Calculated results with some random noise added

Crystal; Symmetry; System; Functional; Remark; Result
monoclinic HfO2; -; In on the Hf sublattice paired with substitutional Lu on the Hf site at nearest-neighbour distance; approximate HSE06; -; binding energy at E_F = mid-gap -0.28 eV
silicon; -; In on Si's site next to interstitial Ni; approximate HSE06; -; energy released by the reaction In_Si(0) + Ni_i(0) → In_Si–Ni_i(0) 0.47 eV
monoclinic ZrO2; -; Y substituting for Zr paired with Y in place of one Zr atom; approximate HSE06; -; binding energy, neutral complex from neutral partners 0.55 eV
diamond; -; Mg-on-C substitution as a nearest neighbour of the Mg-on-C substitution; approximate HSE06; -; binding energy of the neutral pair 2.06 eV
α-Al2O3; R-3c; complex of F substituting for O and a missing O atom; approximate HSE06; -; energy released by the reaction F_O(+1) + v_O(+1) → F_O–v_O(+2) -0.3 eV
cubic BN; -; single N vacancy as a nearest neighbour of the Mg_B substitutional defect; approximate HSE06; v_N can rearrange into a lower defect; binding energy (positive if they attract) (between neutral defects) 7.06 eV
sinoite (Si2N2O); -; N_O substitution beside aluminum replacing a silicon atom; approximate HSE06; -; binding energy (positive if they attract) (Al_Si(-1) + N_O(0) → Al_Si–N_O(-1)) -0.12 eV
w-AlN; -; Li_Al substitutional defect next to a single Y atom replacing Al; approximate HSE06; -; binding energy at E_F = the conduction band's bottom 0.46 eV
antiferrodistortive SrTiO3; -; one H atom in an interstitial position directly beside an interstitial H atom; approximate HSE06; "sensitive to the host's soft mode; the perfect host can distort, which the reference lacks"; energy gain upon H_i(+1) + H_i(+1) → H_i–H_i(+2) 0.29 eV
zircon-type ZrSiO4; -; F_O-P_Si pair; approximate HSE06; -; binding energy (positive if they attract) (between neutral defects) 2.28 eV
cubic BAs; F-43m; nearest-neighbor pair of a vacant boron site and substitutional silicon on the boron sublattice; approximate HSE06; -; fixed-charge binding energy for Si_B(+1) + v_B(0) → Si_B–v_B(+1) -0.05 eV
wurtzite GaN; -; one C atom in place of a host N atom with Mn occupying one Ga site as its nearest neighbour; approximate HSE06; -; binding energy (positive if they attract) (C_N(0) + Mn_Ga(+1) → C_N–Mn_Ga(+1)) 1.72 eV
bixbyite In2O3; -; Si on the In site beside F on the O site; approximate HSE06; -; binding energy for E_F pinned at the host's own trapped hole's level 0.17 eV
crystalline InGaZnO4, with Ga and Zn ordered in rows; -; Sn at a site normally held by In paired with the In monovacancy at nearest-neighbour distance; approximate HSE06; the host may rearrange around v_In(0); binding energy, neutral complex from neutral partners 1.59 eV
rutile GeO2; -; Al on Ge's site next to N on O's site; approximate HSE06; "Al_Ge–N_O(+4) may not be converged; the host may rearrange around N_O(+4)"; reaction energy gain for Al_Ge(0) + N_O(+4) → Al_Ge–N_O(+4) 3.56 eV
Hf0.5Zr0.5O2 in hafnia's polar orthorhombic form, with Hf and Zr in alternate (001) planes; -; substitutional strontium on the hafnium sublattice paired with an yttrium atom occupying a zirconium site; approximate HSE06; -; binding energy (positive if they attract) (Sr_Hf(-2) + Y_Zr(-1) → Sr_Hf–Y_Zr(-3)) -0.38 eV
4H-SiC; -; Ti at a Si site next to an extra, interstitial O atom; approximate HSE06; -; binding energy for Ti_Si(0) + O_i(-2) → Ti_Si–O_i(-2) 0.99 eV
β-Ga2O3; -; single Zn atom replacing Ga in the first coordination shell of a single Ti atom replacing Ga; approximate HSE06; -; binding energy of the 0 complex 0.57 eV
zinc-blende InP; -; vacancy left by a missing P atom adjacent to Cd at a site normally held by In; approximate HSE06; -; neutral binding energy 1.68 eV
α-quartz SiO2; -; substitutional S on the O sublattice next to an O_i interstitial; approximate HSE06; -; binding energy with the Fermi level at the conduction band's bottom 0.87 eV
zinc-blende GaAs; F-43m; Ga on As's site next to Ga on As's site; approximate HSE06; -; binding energy for Ga_As(0) + Ga_As(+1) → Ga_As–Ga_As(+1) 0.53 eV
beta-Si3N4; P63/m; nearest-neighbor pair of hafnium at a silicon site and boron replacing a silicon atom; approximate HSE06; -; binding energy at E_F = the valence band's top 0.41 eV
hexagonal La2O3; -; complex of a Hf_La substitution and a vacancy on the O site; approximate HSE06; -; binding energy for E_F pinned at the host's own trapped hole's level 0.78 eV
bulk 2H-MoS2; -; complex of Se substituting for S and one Re atom in place of a host Mo atom at nearest-neighbour separation; approximate HSE06; the donor level of Re_Mo is probably too deep; binding energy (positive if they attract) (Fermi level at mid-gap) -0.05 eV